1. orthorhombic Ag₂CaTe₂ [No. 62]: ML-r²SCAN and r²SCAN+rVV10 high-frequency dielectric constant 9.5
2. W10Sb3Se17 [R-3c]: ML-r²SCAN+rVV10 ΔEf -0.36 eV/atom
3. orthorhombic Re₇Ru₈Si₂₄W [No. 60]: ML-DFT-r2SCAN rigidity modulus 152 GPa
4. a-PSe (atomic ratio P:Se = 30:70): ML-r²SCAN with HSE06's shift (remark: a learned potential made the glass; this method failed a lab check) predicted optical gap E_opt from Tauc extrapolation 1.68 eV
5. monoclinic Cu₄FeLu₈Mn₃O₂₀ [No. 6], native oxygen interstitial (Oᵢ): ML-r²SCAN with HSE06 band edges (remark: further charges may be stable) E(0/+) - E_VBM 0.50 eV
6. cubic Mg₄Sn [No. 225]: ML-PBEsol + SOC electron-phonon resistivity at 300 K 11.4 μΩ-cm
7. LuMoO4 [P2/c]: ML-r²SCAN+U electron effective mass m* 2.9 m_e
8. tetragonal O₈SnSrW₂ [No. 83]: ML-DFT-HSE06 predicted band gap 4.11 eV
9. tetragonal BrCsF [No. 139]: ML-r²SCAN and r²SCAN+rVV10 high-frequency dielectric constant 2.87
10. InₓGa₁₋ₓN (x = 0.125)/CdₓZn₁₋ₓO (x = 0.125) heterojunction on a (0001) Al₀.₅Ga₀.₅N substrate: ML-HSE06 + SOC (remark: this method failed a lab check) conduction band lineup (second layer measured from the first layer) -0.34 eV
11. LaGa₂/SiGe(100) interface: ML-r²SCAN with HSE06 band edges (remark: this method failed a lab check) Schottky barrier to the conduction band 0.39 eV
12. a-Si-Al-O-N (cation ratio Si:Al = 55:45, N/(N+O) = 0.6): ML-r²SCAN with HSE06's shift (remark: a learned potential made the glass; this method failed a lab check) predicted optical gap E_opt from Tauc extrapolation 4.88 eV